Zn0.5625Cd0.4375S0.3125Se0.6875/Al0.6875Ga0.3125As0.875P0.125 heterojunction on a (110) Ge substrate / ML-HSE06 + SOC (remark: this method failed a lab check) / conduction band step from Zn0.5625Cd0.4375S0.3125Se0.6875 to Al0.6875Ga0.3125As0.875P0.125: 0.61 eV